Estimated by a model fitted to DFT

{"formula": "cubic LaAlO3(110)/monoclinic Cu2SnS3(010)", "xc": "ML-estimated r²SCAN+rVV10", "work of separation W_sep [J/m2]": 1.48}
{"formula": "hexagonal Tm(10-10)/tetragonal LaSF(101)", "xc": "ML-estimated r²SCAN+rVV10", "remark": "this method failed a lab check: work of separation", "work of separation W_sep [J/m2]": 2.17}
{"formula": "orthorhombic Pd2B(101)/orthorhombic FeP2(001)", "xc": "ML-estimated r²SCAN+rVV10", "remark": "this method failed a lab check: work of separation", "work of separation W_sep [J/m2]": 3.03}
{"formula": "cubic TbMg(110)/rhombohedral RbLaSe2(10-14)", "xc": "ML-estimated r²SCAN+rVV10", "remark": "this method failed a lab check: work of separation", "work of separation W_sep [J/m2]": 0.7}
{"formula": "cubic Na(110)/orthorhombic Pb3O4(110)", "xc": "ML-estimated r²SCAN+rVV10", "remark": "this method failed a lab check: work of separation", "work of separation W_sep [J/m2]": 1.21}
{"formula": "hexagonal TaSi2(10-11)/trigonal SrZn2P2(0001)", "xc": "ML-estimated r²SCAN+rVV10", "remark": "this method failed a lab check: work of separation", "work of separation W_sep [J/m2]": 1.54}
{"formula": "cubic Pd3Sn(110)/cubic BaSnO3(100)", "xc": "ML-estimated r²SCAN+rVV10", "remark": "this method failed a lab check: work of separation", "work of separation W_sep [J/m2]": 1.81}
{"formula": "hexagonal Ru(10-10)/rhombohedral Ni3S2(10-11)", "xc": "ML-estimated r²SCAN+rVV10", "work of separation W_sep [J/m2]": 3.19}
{"formula": "tetragonal Pt2Si(100)/cubic Pt(110)", "xc": "ML-estimated r²SCAN+rVV10", "work of separation W_sep [J/m2]": 3.55}
{"formula": "cubic NbC(100)/cubic CuAu3(100)", "xc": "ML-estimated r²SCAN+rVV10", "work of separation W_sep [J/m2]": 2.26}
{"formula": "orthorhombic CaSnO3(010)/cubic ZnAl2O4(110)", "xc": "ML-estimated r²SCAN+rVV10", "work of separation W_sep [J/m2]": 1.58}
{"formula": "cubic Ti2C(111)/W(111) [Pm-3n]", "xc": "ML-estimated r²SCAN+rVV10", "work of separation W_sep [J/m2]": 5.2}
{"formula": "tetragonal BiOBr(001)/tetragonal Cu2ZnSnS4(100)", "xc": "ML-estimated r²SCAN+rVV10", "work of separation W_sep [J/m2]": 0.21}
{"formula": "orthorhombic PtSi(100)/cubic PbSe(100)", "xc": "ML-estimated r²SCAN+rVV10", "remark": "this method failed a lab check: work of separation", "work of separation W_sep [J/m2]": 1.11}
{"formula": "tetragonal InGaAs2(001) [zincblende (100)]/cubic MgAl2O4(100)", "xc": "ML-estimated r²SCAN+rVV10", "work of separation W_sep [J/m2]": 1.32}
{"formula": "Fm-3m TiN(100) on P-3m1 TiS2(0001)", "xc": "ML-estimated r²SCAN+rVV10", "remark": "this method failed a lab check: work of separation", "work of separation W_sep [J/m2]": 1.43}